Predictions of a model fitted to DFT (not first-principles results).

ThN(111) deposited on InGaO$_{3}$(0001), lattice match 2; ML-r2SCAN+rVV10 (remark: this method failed a lab check); interfacial work of separation: 4.18 J/m2